Surrogate-model predictions for possibly hypothetical materials (not calculations):

At the ML-DFT (r2SCAN) level, Ti₃Al₉Tl₂Ag₇O₂₇ in #2 shows an ε_elec from r2SCAN of 5.00.
According to ML-DFT (r2SCAN), Dy₅O₄(SeO₃)₂Cl₃ in #1 has an ion-clamped dielectric constant of 3.64.
According to ML-DFT (r2SCAN), Ac4Hf2ThTe12 in P1 has an ion-clamped dielectric constant of 9.6.
At the ML-HSE06, on the structure from r2SCAN level, La₂Si₂ON₄ in #4 shows an ion-clamped dielectric constant of 5.06.
At the ML-HSE06, on the structure from r2SCAN+U level, Gd2HgO4 in C2/m shows an ion-clamped dielectric constant of 4.16.
At the ML-hybrid DFT (HSE06) level, RbK₅Cl₆ in #12 shows an ion-clamped dielectric constant of 2.25.
At the ML-hybrid DFT (HSE06) level, Cs3MnH5 in I4/mcm shows an ion-clamped dielectric constant of 3.02.
At the ML-hybrid DFT (HSE06) level, Ca5As2OS in Cmc21 shows an ion-clamped dielectric constant of 6.22.
At the ML-r2SCAN and r2SCAN+rVV10 level, SrZnTeSe3 in P21/m shows an ion-clamped dielectric constant of 9.2.
According to ML-DFT (r2SCAN), LaHo₂Bi₆I₃O₁₂ in #2 has an ε_elec from r2SCAN of 5.75.
According to ML-hybrid DFT (HSE06), RaRh₂(P₂O₇)₂ in #2 has an ion-clamped dielectric constant of 3.17.
At the ML-hybrid DFT (HSE06) level, ZrTa(AsO₄)₃ in #161 shows an ion-clamped dielectric constant of 2.96.
According to ML-HSE06, on the structure from r2SCAN+U, Ca₃ZnSeS₃F₁₆ in #2 has an ion-clamped dielectric constant of 2.30.
At the ML-hybrid DFT (HSE06) level, Ca₂Sb₂O₇ in #2 shows an ion-clamped dielectric constant of 3.36.
At the ML-DFT (r2SCAN) level, Cs2GaSCl3F6 in C2 shows an ε_elec from r2SCAN of 2.31.
According to ML-DFT (r2SCAN), YFeO₃ in #161 has an ion-clamped dielectric constant of 5.43.
According to ML-hybrid DFT (HSE06), NaAg₂BP₂O₈ in #15 has an ion-clamped dielectric constant of 2.82.
According to ML-HSEsol, Ag₂HgSiSe₄ in #82 has an ion-clamped dielectric constant of 7.42.
At the ML-DFT (r2SCAN) level, SrPbSeS in #123 shows an ε_elec from r2SCAN of 9.9.
At the ML-PBEsol+U level, K3H2IrF10 in Cmce shows an ion-clamped dielectric constant of 2.26.
At the ML-DFT (r2SCAN) level, Ba₂In₂O₅ in #14 shows an ε_elec from r2SCAN of 4.14.
At the ML-DFT (r2SCAN) level, Mg2InTiSi2O9F in P1 shows an ion-clamped dielectric constant of 3.29.
According to ML-r2SCAN+rVV10 and PBEsol+U, SrCaMnO3 in Cmcm has an ion-clamped dielectric constant of 4.19.
According to ML-hybrid DFT (HSE06), BaLa₄Ta₂Bi₄O₁₈ in #166 has an ion-clamped dielectric constant of 5.06.
At the ML-r2SCAN+U level, TlGaO₂(OH)₂ in #8 shows an ion-clamped dielectric constant of 4.11.
According to ML-hybrid DFT (HSE06), Ge4MoW2O17 in P-1 has an ion-clamped dielectric constant of 4.47.
At the ML-HSE06, on the structure from r2SCAN level, K₂BaCaH₁₀OsPd in #15 shows an optical dielectric constant ε∞ calculated with HSE06 of 3.75.
According to ML-DFT (r2SCAN), Mg2ZnO3 in Imm2 has an ε_elec from r2SCAN of 3.20.
At the ML-r2SCAN+U and HSE06 level, NiNb₂O₆ in #15 shows an ion-clamped dielectric constant of 4.51.
At the ML-hybrid DFT (HSE06) level, Ac3Y5O12 in P1 shows an ion-clamped dielectric constant of 3.62.
At the ML-DFT (r2SCAN) level, Sc₃Mn₂CuSe₆ in #62 shows an ε_elec from r2SCAN of 9.6.
At the ML-DFT (r2SCAN) level, Li₃SF in #146 shows an ion-clamped dielectric constant of 3.06.